Surrogate-model predictions

When a missing molybdenum atom beside zinc in place of one molybdenum atom in 2H-MoS2 is calculated with ML-predicted HSE06, the energy lowering upon pairing, Zn_Mo(-2) + v_Mo(-1) → Zn_Mo–v_Mo(-3) is 0.56 eV.
We ran surrogate HSE06 on the complex formed by a vanadium interstitial defect and a fluorine interstitial defect in diamond cubic silicon (Fd-3m, cubic) and found that its binding energy of the complex (F_{i}′ + vanadium_{i}^{•} → (F_{i}-vanadium_{i})^{×}, > 0 is attractive) is 1.31 eV.